(0001)-oriented Ge3N2Sr9 surface (P-3m1) by ML-DFT (r2SCAN) → work function 3.02 eV
Re3Cu (Pmmn), (121) surface by ML-DFT (r2SCAN) → work function 5.06 eV
(1 0 0)-oriented gamma-ILiO3 surface, from the bulk band edges by ML-hybrid DFT (HSE06) → IP 7.55 eV
Co6Ga3Ni (R3m) by ML-DFT (r2SCAN) → bulk modulus K 188 GPa
TiPdGe/α-Ga2O3 (0001) by ML-DFT (r2SCAN) → specific interfacial energy -1.75 J m⁻²
interface of PbHfO3 with Na0.5Ag0.5TaO3, pseudomorphic on KTaO3(001) by an ML model of a dielectric-dependent hybrid + spin-orbit coupling (remark: this method failed a lab check) → CBM of Na0.5Ag0.5TaO3 relative to PbHfO3 0.14 eV
single-layer InSe contacted by HfN (100) by ML-r²SCAN+rVV10 with HSE06 band edges (remark: this method failed a lab check) → E_c − E_F at the interface 0.43 eV
BaCo5P2 (Immm), (010) surface by ML-DFT (r2SCAN) → work function 2.86 eV
Be3Lu4O9 (P2_1/c) by ML-r²SCAN+U → shear modulus 81 GPa
(0001)-oriented CuIrS2 surface (R-3m), from the bulk band edges by ML-hybrid DFT (HSE06) → IP 5.57 eV
amorphous tin silicon germanium oxide (Si/(Sn+Si+Ge) = 0.3, Ge/(Sn+Si+Ge) = 0.15) by ML-r²SCAN+rVV10 (remark: a learned potential made the glass) → Young modulus 85 GPa
C20H14Te2 (C2/c) by ML-hybrid DFT (HSE06) → predicted bandgap 3.15 eV
(0 1 0)-oriented GeO5Sc5 surface (C2/m) by ML-DFT (r2SCAN) → surface energy 0.91 J m⁻²
Li3ScSe6Y2 (C2/m) by ML-DFT (r2SCAN) (remark: without LO-TO splitting) → highest-frequency Γ mode without LO–TO splitting 287 cm^-1
Y4FeOS6 (Cm) by ML-hybrid DFT (HSE06) → predicted bandgap 2.49 eV
single-layer GaS contacted by Al (111) by ML-r²SCAN+rVV10 → unrelaxed work of separation W_sep 0.30 J m⁻²
CoGe2Nd (Cmcm) by ML-DFT (r2SCAN) (remark: without LO-TO splitting) → highest-frequency Γ mode without LO–TO splitting 283 cm^-1
BaS5Zn4 (P-4m2) by ML-r²SCAN+rVV10 → formation enthalpy -1.20 eV per atom
InScTe3 (R3m) by ML-DFT (r2SCAN) → static ε_r 15.4
Cd2S4Tl2Zn (Ibam), interstitial carbon by an ML model of the study of a defect (r²SCAN+rVV10, against HSE06's band edges) (remark: further charges may be stable) → E_form (mid-gap Fermi level, growth conditions favoring the defect) 4.03 eV
(10-11)-oriented Mg4Pd36Pt5TeTi9 surface (R32) by ML-RPBE → DFT (RPBE) adsorption energy for N* 0.10 eV
(0 0 1)-oriented In8Li3Mg3O2 surface (I4mm) by ML-DFT (r2SCAN) → work function 3.87 eV
interface of InAsP (P fraction 0.875) with In0.3125Al0.6875As0.5625Sb0.4375, pseudomorphic on InP(001) by ML-HSE06 + spin-orbit coupling (remark: this method failed a lab check) → VBM of InAs0.125P0.875 relative to In0.3125Al0.6875As0.5625Sb0.4375 -0.56 eV
Ag2AsCd2O8P (I-4) by ML-hybrid DFT (HSE06) → predicted bandgap 2.20 eV
largely disordered CaW on a-HfO2, with 7 O/nm² at the interface by ML-DFT (r2SCAN) (remark: a learned potential made the glass; this method failed a lab check) → effective workfunction Φ_eff 3.33 eV
ZrLaP (P4/nmm) by ML-DFT (r2SCAN) → electron-phonon resistivity at 300 K 41.6 micro-ohm cm
BPO4 (100) grown on LaCuO2 (01-12) by ML-r²SCAN+rVV10 (remark: this method failed a lab check) → work of separation 0.74 J m⁻²
AuAs3Se6 (C2) by ML-r²SCAN and r²SCAN+rVV10 → high-frequency dielectric constant ε_∞ 15.3
film of cubic C (111) on Ca3V2O8 (201) by ML-r²SCAN+rVV10 with HSE06 band edges → VBM of C relative to Ca3V2O8 1.75 eV
V2As (Pnma), (210) surface by ML-DFT (PBEsol) → surface energy 1.76 J m⁻²
RuAl (110) coating on Si-terminated Mo3Si (110) by ML-r²SCAN+rVV10 (remark: this method failed a lab check) → work of separation 3.99 J m⁻²
MgF2 (Pnma) by ML-hybrid DFT (HSE06) → predicted bandgap 9.65 eV